SiO2/HfO2 (amorphous, oxide dipole layer with Lu/Dy = 50/50) by ML-r2SCAN (remark: a learned potential made the glass; this method failed a lab check; the HfO2 is largely crystalline) -> gate threshold voltage shift -0.308 V
SiO2/HfO2 (amorphous, oxide dipole layer with Pb/Th = 75/25) by ML-r2SCAN (remark: a learned potential made the glass; this method failed a lab check; the HfO2 is largely crystalline) -> gate threshold voltage shift -0.741 V
SiO2/HfO2 (amorphous, oxide dipole layer with Mg/Te = 50/50) by ML-r2SCAN (remark: a learned potential made the glass; this method failed a lab check; the HfO2 is largely crystalline) -> gate threshold voltage shift -0.524 V
SiO2/HfO2 (amorphous, oxide dipole layer with Sr/Sm = 75/25) by ML-r2SCAN (remark: a learned potential made the glass; this method failed a lab check; the HfO2 is largely crystalline) -> gate threshold voltage shift -1.026 V
SiO2/HfO2 (amorphous, oxide dipole layer with In/Y = 50/50) by ML-r2SCAN (remark: a learned potential made the glass; this method failed a lab check; the HfO2 is largely crystalline) -> gate threshold voltage shift -0.263 V
(Al,Y)Ox-inserted amorphous SiO2/HfO2 at a cation dose of 10.9×10¹⁴ cm⁻² (50% Al, 50% Y) by ML-r2SCAN (remark: a learned potential made the glass; this method failed a lab check; the HfO2 is largely crystalline) -> gate threshold voltage shift -0.171 V
SiO2/HfO2 (amorphous, oxide dipole layer with Mo/Ac = 75/25) by ML-r2SCAN (remark: a learned potential made the glass; this method failed a lab check; the HfO2 is largely crystalline) -> gate threshold voltage shift -0.391 V
SiO2/HfO2 (amorphous, oxide dipole layer with Nb/Ti = 75/25) by ML-r2SCAN (remark: a learned potential made the glass; this method failed a lab check; the HfO2 is largely crystalline) -> gate threshold voltage shift -0.199 V
amorphous SiO2/HfO2 gate stack with GaO_x dipole layer by ML-r2SCAN (remark: a learned potential made the glass; this method failed a lab check; the HfO2 is largely crystalline) -> gate threshold voltage shift 0.134 V
amorphous SiO2/HfO2 with an oxide layer of 50% Ba and 50% Lu by ML-r2SCAN (remark: a learned potential made the glass; this method failed a lab check; the HfO2 is largely crystalline) -> gate threshold voltage shift -0.869 V
SiO2/HfO2 (amorphous, oxide dipole layer with Ge/V = 50/50) by ML-r2SCAN (remark: a learned potential made the glass; this method failed a lab check; the HfO2 is largely crystalline) -> gate threshold voltage shift -0.179 V
SiO2/HfO2 (amorphous, oxide dipole layer with Ce/Sc = 75/25) by ML-r2SCAN (remark: a learned potential made the glass; this method failed a lab check; the HfO2 is largely crystalline) -> gate threshold voltage shift -0.438 V